# Output of a DFT surrogate for materials that may not exist (not first-principles results)

Within ML-hybrid DFT (HSE06), Co7Ni7Pd2 (space group I-42m) is found to have an estimated band gap of 0.00 eV.

Within ML-hybrid DFT (HSE06), Sr₂Rh₃IrTa₄ (space group P-4m2) is found to have an estimated band gap of 0.00 eV.

Sc₁₀Ti₆Cu₄O₂₇ (space group Cc) was studied in ML-hybrid DFT (HSE06), where its estimated band gap equals 1.75 eV.

Within ML-hybrid DFT (HSE06), Na14Mn7Ge7WS30 (space group Cm) is found to have an estimated band gap of 1.76 eV.